P42/mnm MgF2(101) on P3121 Te(10-10) was studied in ML-r2SCAN+rVV10 with HSE06 band edges, where its valence offset (film less substrate) equals -5.7 eV.
the SiGe(110)–Ta₂Se interface was studied in ML-r2SCAN meta-GGA, where its interface energy equals 0.5 J/m².
Within ML-r2SCAN+rVV10, C₁₁H₈BrN₅O₇ (space group P1̄) is found to have an estimated band gap of 2.1 eV.
NaMgPO₄ (space group Pnma) was studied in ML-r2SCAN meta-GGA, where its static dielectric constant equals 6.4.